# A fitted model's guesses (not calculations)

When Na2MgZnP2 (space group R32) is calculated with ML-r²SCAN+rVV10, the c-axis electron effective mass is 0.3 m₀.